Task: estimate the ML-HSE result for Ni1 O7 Re1 Ti2 (#2).
Answer: optical permittivity ε$_{opt}$ 6.34

Q: What does ML-r²SCANh give for V2InCo2CuS8 (I-4m2)?
A: The optical permittivity ε$_{opt}$ is 9.5.

Task: estimate the ML-HSE result for Hg1 K6 Se4 (#186).
Answer: optical permittivity ε$_{opt}$ 3.81

Task: estimate the ML-HSE result for F4 O1 Rb2 W1 (#63).
Answer: optical permittivity ε$_{opt}$ 2.49

Q: What does ML-r²SCAN+U and HSE06 give for CoPdF6 (R-3)?
A: The optical permittivity ε$_{opt}$ is 3.80.

Task: estimate the ML-r²SCAN result for Ag2Ga2SeS3 (C2).
Answer: optical permittivity ε$_{opt}$ 6.60

Q: What does ML-HSE give for Al3 B1 F4 H4 N4 (#5)?
A: The optical permittivity ε$_{opt}$ is 2.58.

Task: estimate the ML-HSE result for As1 F10 Nb1 (#2).
Answer: optical permittivity ε$_{opt}$ 2.04